# Approximate values from a learned model for materials that may not exist

PdAl2 (Fm-3m), diffusion of interstitial Al, path: the easiest; ML-r²SCAN on a learned potential's paths; migration energy barrier 1.1 eV
Ba5Si3 (P4/ncc), Si vacancy (V_{Si}) diffusion, path: the easiest; ML-r²SCAN on a learned potential's paths; migration energy barrier 1.8 eV
V2N3 (Pnma), diffusion of interstitial N, path: the easiest; ML-r²SCAN on a learned potential's paths; migration energy barrier 1.0 eV
Ba16RaSr3O20 (P-1), Ba vacancy (V_{Ba}) diffusion, ion charge: 2, path: the easiest; ML-r²SCAN on a learned potential's paths; migration energy barrier 1.4 eV